Approximate values from a learned model for real and hypothetical materials (not simulated directly)

Formula  Symmetry  Functional  Plasma frequency [eV]
Y3Rh4Hg  No. 166  ML-r2SCAN  4.04
Zr2Al10ZnRu  No. 164  ML-r2SCAN  3.79
Ca2Zn2Ag4Pd6Pt3  No. 191  ML-r2SCAN  4.17
La2ScV2  No. 127  ML-r2SCAN  2.13
HfZnSi2  No. 25  ML-r2SCAN  3.84
Sc4RhGa12  No. 187  ML-r2SCAN  3.48
Cu2NiCr2S6  Fmm2  ML-r2SCAN  1.30
Zn2Bi15Pt11O10  Cmmm  ML-r2SCAN  2.30
Sc8As4P3Se  No. 166  ML-r2SCAN+rVV10  3.50
GaC3  No. 166  ML-r2SCAN  5.59
TaBe6VCd6Sb2  No. 160  ML-r2SCAN  3.42
Ca2Rh2Te  No. 189  ML-r2SCAN  2.92
Hf3Zr2NbN6  No. 12  ML-r2SCAN  6.05
Ca9InGa2Pt6  No. 12  ML-r2SCAN  2.61
Y2Zr2Fe2PdRu  No. 25  ML-r2SCAN  2.67
FeNi6Sb  No. 218  ML-r2SCAN  2.93